Rough figures, taken from calculations and perturbed at random

- monoclinic Ga2O3, nearest-neighbor pair of an extra, interstitial Li atom and a Be_Ga substitution: approximate HSE06 +1/0 ionization level above the VBM 0.75 eV